A fitted model's guesses (not calculations).

Q: What does ML-r2SCAN meta-GGA give for SnTa4O11 in P2/c (remark: without LO-TO splitting)?
A: The ω$_{max}$(Γ) is 955 cm⁻¹.

Task: estimate the ML-r2SCAN meta-GGA result for orthorhombic Ag$_{3}$HgGe$_{2}$F$_{11}$ in Cmmm (remark: without LO-TO splitting).
Answer: ω$_{max}$(Γ) 642 cm⁻¹

Task: estimate the ML-r2SCAN+rVV10 result for cubic CaMgTeSe in Fm-3m (remark: without LO-TO splitting).
Answer: ω$_{max}$(Γ) 221 cm⁻¹

Task: estimate the ML-r2SCAN meta-GGA result for MnGaO2 in P63/mmc (remark: without LO-TO splitting).
Answer: ω$_{max}$(Γ) 608 cm⁻¹

Q: What does ML-r2SCAN+U give for triclinic La$_{8}$SbAsO$_{14}$ in P-1 (remark: without LO-TO splitting)?
A: The ω$_{max}$(Γ) is 634 cm⁻¹.

Task: estimate the ML-r2SCAN+U result for triclinic CsSn$_{2}$MoF$_{8}$ in P-1 (remark: without LO-TO splitting).
Answer: ω$_{max}$(Γ) 514 cm⁻¹

Task: estimate the ML-PBE0 result for monoclinic Ba$_{15}$PbCu$_{8}$W$_{8}$O$_{48}$ in Pm (remark: without LO-TO splitting).
Answer: ω$_{max}$(Γ) 870 cm⁻¹

Q: What does ML-r2SCAN meta-GGA give for Ta6GeSb in Pm-3 (remark: without LO-TO splitting)?
A: The ω$_{max}$(Γ) is 213 cm⁻¹.

Task: estimate the ML-r2SCAN+U result for BaSr2NiAs2H2O10 in P-1 (remark: without LO-TO splitting).
Answer: ω$_{max}$(Γ) 3331 cm⁻¹

Q: What does ML-r2SCAN+U give for rhombohedral BaMn$_{3}$ZnMo$_{2}$O$_{14}$ in R3m (remark: without LO-TO splitting)?
A: The ω$_{max}$(Γ) is 893 cm⁻¹.

Task: estimate the ML-r2SCAN meta-GGA result for orthorhombic Cu$_{5}$HgV$_{2}$O$_{12}$ in Pnn2 (remark: without LO-TO splitting).
Answer: ω$_{max}$(Γ) 895 cm⁻¹

Q: What does ML-r2SCAN+rVV10 give for orthorhombic MgCa$_{2}$Se$_{3}$ in Immm (remark: without LO-TO splitting)?
A: The ω$_{max}$(Γ) is 241 cm⁻¹.